Learned estimates of DFT results for known or invented materials (not simulated directly).

Task: estimate the ML-HSE06+SOC result for Al<sub>0.4375</sub>Ga<sub>0.5625</sub>P<sub>0.8125</sub>Sb<sub>0.1875</sub>/GaAs<sub>0.375</sub>P<sub>0.625</sub>, pseudomorphic on In<sub>0.25</sub>Ga<sub>0.75</sub>As(001) (remark: this method failed a lab check).
Answer: valence band offset E<sub>v</sub>(first layer) − E<sub>v</sub>(second layer) -0.08 eV

Q: What does ML-r²SCAN+rVV10 give for monolayer SnS2 on Ti2CCl2?
A: The W<sub>ad</sub> (unrelaxed) is 0.23 J/m2.

Task: estimate the ML-DFT (r2SCAN) result for the (107) surface of Ba4SbPO (I4mm) (from the bulk band edges).
Answer: IP 2.43 eV

Task: estimate the ML-DFT (r2SCAN) result for Mg6Zr9VCr2S24 (R-3m).
Answer: E<sub>f</sub> -1.67 eV atom⁻¹

Task: estimate the ML-r²SCAN with HSE06 band edges result for C replacing As in MgSiAs<sub>2</sub> (I-42d) (remark: further charges may be stable).
Answer: (0/−1) level relative to the valence band maximum 0.08 eV

Task: estimate the ML-DFT (r2SCAN) result for the Ru impurity in Au at T = 700 K.
Answer: free energy of grain boundary segregation -0.10 eV

Task: estimate the ML-DFT (r2SCAN) result for the La<sub>2</sub>Hf<sub>2</sub>CuPd<sub>3</sub>(021) surface (Cmc2<sub>1</sub>).
Answer: surface energy γ 1.29 J/m2

Q: What does ML-DFT (r2SCAN) give for the (01-12) surface of Hf4Hg3PbS2 (P-3m1)?
A: The WF is 3.98 eV.

Q: What does ML-DFT (r2SCAN) give for Sr4Y3Fe8Cu3Pd6 (P1)?
A: The incompressibility is 78 GPa.

Q: What does ML-r²SCAN with HSE06 band edges give for a TiSe/diamond(111) stack (remark: this method failed a lab check)?
A: The electron barrier height is 3.91 eV.

Q: What does ML-r²SCAN+rVV10 give for R-3m Ge4As2Te7(0001) on Pnma GdScO3(001) (remark: this method failed a lab check)?
A: The ideal work of separation is 0.41 J/m2.

Q: What does ML-r²SCAN+rVV10 with HSE06 band edges give for the Sb(0001) (R-3m)/Cr<sub>2</sub>O<sub>3</sub>(01-12) (R-3c) contact (remark: this method failed a lab check)?
A: The electron barrier height is 2.08 eV.

Task: estimate the ML-RPBE result for the (130) surface of Sc3As2Se (Immm).
Answer: RPBE E<sub>ad</sub>(COOH) -0.43 eV

Task: estimate the ML-DFT (r2SCAN) result for a NiSi/4H-SiC(000-1) stack.
Answer: interfacial energy γ 1.94 J/m2

Task: estimate the ML-DFT (r2SCAN) result for LaCrS<sub>3</sub> (Pnma) (remark: without LO-TO splitting).
Answer: highest phonon wavenumber at q = 0 (without LO–TO splitting) 368 cm-1

Task: estimate the ML-r²SCAN+rVV10 result for 1L-h-BN in contact with 1T-TaS<sub>2</sub>.
Answer: W<sub>ad</sub> (unrelaxed) 0.28 J/m2